# Neural-network predictions (not simulated directly)

amorphous 33.3Al2O3-36MgO-30.7SiO2 (mol%) by an ML model of a learned potential -> density 2.72 g/cm³
amorphous 80.2MgO-17.4Al2O3-2.4Sc2O3 (mol%) by an ML model of a learned potential -> density 2.97 g/cm³
a-Ge14Ga7Te79 by an ML model of a learned potential -> density 5.41 g/cm³
a-As16Si12Te35Se37 by an ML model of a learned potential -> density 4.42 g/cm³
amorphous 50.8Al2O3-33.3SiO2-15.8La2O3 (mol%) by an ML model of a learned potential -> density 3.58 g/cm³
amorphous 30.7Al2O3-51TiO2-18.3MgO (mol%) by an ML model of a learned potential -> density 3.59 g/cm³
amorphous Ta37As35Sr28 oxynitride with 37% N by an ML model of a learned potential -> density 5.74 g/cm³
amorphous 34.7Al2O3-63.9SiO2-1.4Ta2O5 (mol%) by an ML model of a learned potential -> density 2.61 g/cm³